ML-DFT (r2SCAN) predicts that La₃Si₃Sb₂RuPt₂ (space group #11) has a plasma frequency of 2.96 eV.